ML estimates for possibly hypothetical materials (not first-principles results).

Crystal & Space group & System & Method & Result \\
\hline
Ta4C3N & I4/mmm & (114) surface & ML-RPBE & energy of hydrogen adsorption with the revised Perdew–Burke–Ernzerhof (RPBE) functional -0.01 eV \\
Na26YNb7O32 & P1 & (110) surface & ML-RPBE & energy of chlorine adsorption with the revised Perdew–Burke–Ernzerhof (RPBE) functional -0.58 eV \\
chalcopyrite BeGeP2 & - & (100) surface & ML-r²SCAN & meta-GGA (r2SCAN) adsorption energy for *H -0.49 eV \\
Cu2PdSe4 & Imma, orthorhombic & (013) surface & ML-BEEF-vdW, on RPBE's structures & S adsorption energy (BEEF-vdW) 0.27 eV \\
La5Ni6 & Cmmm, orthorhombic & (010) surface & ML-RPBE & energy of hydrogen adsorption with the revised Perdew–Burke–Ernzerhof (RPBE) functional -0.59 eV \\
TiMnAl2 & P4/mmm & (111) surface & an ML model of the study of adsorption in HSE06+D4 (starting from r2SCAN's structures) & nitrogen adsorption energy E_ads at the HSE06-D4 level -1.73 eV \\
Hf3Zr3Fe2B8 & P4_1, tetragonal & (110) surface & an ML model of the study of adsorption in HSE06 (starting from r2SCAN's structures) & HSE06 adsorption energy of CO -2.79 eV \\
ZrNa4P2 & P4_2/mnm, tetragonal & (110) surface & ML-RPBE & OH adsorption energy using the revised PBE functional of Hammer, Hansen and Nørskov -1.65 eV \\
LaZn5 & P-62m, hexagonal & (0001) surface & an ML model of the study of adsorption in HSE06+D4 (starting from r2SCAN's structures) & E_ads of CO (HSE06+D4) -1.27 eV \\
ZnTiNb2O8 & P2, monoclinic & (101) surface & ML-RPBE & energy of hydrogen adsorption with the revised Perdew–Burke–Ernzerhof (RPBE) functional 0.14 eV \\
Ca2ZnO3 & C2/c, monoclinic & (11-1) surface & ML-BEEF-vdW, on RPBE's structures & N adsorption energy (BEEF-vdW) 2.17 eV \\
ScN & Fm-3m & (110) surface & ML-r²SCAN & E_ads of OH (r2SCAN) -1.11 eV \\
V3FeB3 & Cmcm, orthorhombic & (130) surface & ML-r²SCAN & meta-GGA (r2SCAN) adsorption energy for *H -1.10 eV \\
Ba6V2CrO12 & I4/mmm & (001) surface & ML-RPBE & energy of hydrogen adsorption with the revised Perdew–Burke–Ernzerhof (RPBE) functional -0.20 eV \\
Co2GaO4 & Fd-3m & (100) surface & ML-RPBE & energy of nitrogen adsorption with the revised Perdew–Burke–Ernzerhof (RPBE) functional 1.63 eV \\
Ba7AsS5 & Cmcm & (130) surface & ML-RPBE & energy of sulfur adsorption with the revised Perdew–Burke–Ernzerhof (RPBE) functional -2.00 eV \\
PtIn2 & Fmm2 & (100) surface & ML-RPBE & energy of nitrogen adsorption with the revised Perdew–Burke–Ernzerhof (RPBE) functional 1.66 eV \\
Mo2Tc2C & R-3m, rhombohedral & (10-17) surface & ML-r²SCAN & meta-GGA (r2SCAN) adsorption energy for *F -1.51 eV \\
ZrTiC2 & P4/mmm, tetragonal & (111) surface & ML-RPBE & energy of nitrogen adsorption with the revised Perdew–Burke–Ernzerhof (RPBE) functional -0.51 eV \\
Zr2TiNi15As2P & P-3m1 & (10-14) surface & ML-RPBE & energy of hydrogen adsorption with the revised Perdew–Burke–Ernzerhof (RPBE) functional -0.73 eV \\
Ni19FeO20 & Pm, monoclinic & (100) surface & ML-r²SCAN & E_ads of CO (r2SCAN) -1.32 eV \\
CsSZrN & Pnma, orthorhombic & (101) surface & ML-RPBE & energy of hydrogen adsorption with the revised Perdew–Burke–Ernzerhof (RPBE) functional 0.04 eV \\
Th8C7 & Fm-3m, cubic & (331) surface & ML-r²SCAN & meta-GGA (r2SCAN) adsorption energy for *N -2.69 eV \\
AlIn7P8 & C2 & (100) surface & ML-RPBE & OOH adsorption energy using the revised PBE functional of Hammer, Hansen and Nørskov 3.45 eV \\